Predictions of a model fitted to DFT:

According to ML-r2SCAN with hybrid band edges, amorphous Lu0.7B0.3O1.5 on 4H-SiC (remark: a learned potential made the glass; this method failed a lab check) has a conduction band discontinuity ΔE$_{c}$ (positive if higher in the insulator) of 0.8 eV. According to ML-r2SCAN with hybrid band edges, GaN with an a-Ga$_{0.7}$Mg$_{0.3}$O$_{1.16}$N$_{0.13}$ overlayer (remark: a learned potential made the glass; this method failed a lab check) has a conduction band discontinuity ΔE$_{c}$ (positive if higher in the insulator) of 0.4 eV. According to ML-r2SCAN with hybrid band edges, 4H-SiC with an a-Hf$_{0.5}$Zr$_{0.5}$O$_{1.71}$N$_{0.19}$ overlayer (remark: a learned potential made the glass; this method failed a lab check) has a conduction band discontinuity ΔE$_{c}$ (positive if higher in the insulator) of 0.3 eV. According to ML-r2SCAN with hybrid band edges, amorphous Tm0.8Ba0.2O1.4 on 4H-SiC (remark: a learned potential made the glass; this method failed a lab check; 4f levels left out) has a conduction band discontinuity ΔE$_{c}$ (positive if higher in the insulator) of -0.1 eV. According to ML-r2SCAN with hybrid band edges, InAs with an a-Si$_{0.8}$In$_{0.2}$O$_{1.9}$ overlayer (remark: a learned potential made the glass; this method failed a lab check) has a conduction band discontinuity ΔE$_{c}$ (positive if higher in the insulator) of 3.3 eV. At the ML-r2SCAN with hybrid band edges level, Ge with an a-Sr$_{0.7}$Er$_{0.3}$O$_{1.15}$ overlayer (remark: a learned potential made the glass; this method failed a lab check; 4f levels left out) shows a conduction band discontinuity ΔE$_{c}$ (positive if higher in the insulator) of 2.0 eV. At the ML-r2SCAN with hybrid band edges level, Si with an a-Sm$_{0.7}$Hf$_{0.3}$O$_{1.65}$ overlayer (remark: a learned potential made the glass; this method failed a lab check; 4f levels left out) shows a conduction band discontinuity ΔE$_{c}$ (positive if higher in the insulator) of 1.6 eV. According to ML-r2SCAN with hybrid band edges, ML MoTe$_{2}$ with an a-Si$_{0.9}$Al$_{0.1}$O$_{1.19}$N$_{0.51}$ overlayer (remark: a learned potential made the glass; this method failed a lab check) has a conduction band discontinuity ΔE$_{c}$ (positive if higher in the insulator) of 2.0 eV. According to ML-r2SCAN with hybrid band edges, amorphous B0.9Al0.1O1.5 on SiGe (remark: a learned potential made the glass; this method failed a lab check) has a conduction band discontinuity ΔE$_{c}$ (positive if higher in the insulator) of 4.0 eV. At the ML-r2SCAN with hybrid band edges level, GaN with an a-B$_{0.8}$Al$_{0.2}$O$_{1.5}$ overlayer (remark: a learned potential made the glass; this method failed a lab check) shows a conduction band discontinuity ΔE$_{c}$ (positive if higher in the insulator) of 4.5 eV. At the ML-r2SCAN with hybrid band edges level, GaN with an a-Si$_{0.9}$B$_{0.1}$O$_{1.19}$N$_{0.51}$ overlayer (remark: a learned potential made the glass; this method failed a lab check) shows a conduction band discontinuity ΔE$_{c}$ (positive if higher in the insulator) of 3.6 eV. According to ML-r2SCAN with hybrid band edges, GaN with an a-Si$_{0.9}$Dy$_{0.1}$O$_{1.95}$ overlayer (remark: a learned potential made the glass; this method failed a lab check; 4f levels left out) has a conduction band discontinuity ΔE$_{c}$ (positive if higher in the insulator) of 3.8 eV. At the ML-r2SCAN with hybrid band edges level, GaN with an a-La$_{0.7}$Sn$_{0.3}$ON$_{0.43}$ overlayer (remark: a learned potential made the glass; this method failed a lab check) shows a conduction band discontinuity ΔE$_{c}$ (positive if higher in the insulator) of 0.4 eV. At the ML-r2SCAN with hybrid band edges level, amorphous Nb0.9Ti0.1O2.45 on 3C-SiC (remark: a learned potential made the glass; this method failed a lab check) shows a conduction band discontinuity ΔE$_{c}$ (positive if higher in the insulator) of 0.7 eV. According to ML-r2SCAN with hybrid band edges, ML MoS$_{2}$ with an a-Y$_{0.9}$Al$_{0.1}$O$_{1.5}$ overlayer (remark: a learned potential made the glass; this method failed a lab check) has a conduction band discontinuity ΔE$_{c}$ (positive if higher in the insulator) of 3.5 eV. At the ML-r2SCAN with hybrid band edges level, amorphous Pr1O1.29N0.14 on Si (remark: a learned potential made the glass; this method failed a lab check; 4f levels left out) shows a conduction band discontinuity ΔE$_{c}$ (positive if higher in the insulator) of 1.3 eV.